Estimates, from a fitted model

ML-estimated band gap energy [electron-volts]:
Cu2GeSe1.31S1.69 1.36
ScTl0.8Ag0.2S2 1.59
SrCa2Nb3NO9 2.78
FeI1.8Br0.2 4.18
CaIn2SnSe6 1.68
CsNa3Sm2Se5 (Cmcm) 2.34
Ca0.8Sr1.2EuSbO6 3.03
Li2Ge0.97Si0.03O3 5.95
HgH 2.42
FeRb2Se2 1.73
Li2BaSnMoS6 1.83
ZrFe0.17Te0.03Se1.97 0.38
Tl1.8Rb0.2O 1.32
Ca1.86Eu0.14CoO4 1.32
Ba1.694Mg0.03H2.447Cl 3.23
Al0.75In0.25N 3.98
Cu0.4Zn0.6O 2.14
BaGeS3 (P21/c) 3.09
Sr2AlH7Pd 2.36
AgGaSnSe4 1.57
La10S13.95Se0.05O 2.80
Zr3.96Hf0.04N2O5 3.51
Li14As2(N2O)3 3.81
Fe0.3Ga0.7ClO0.052 2.42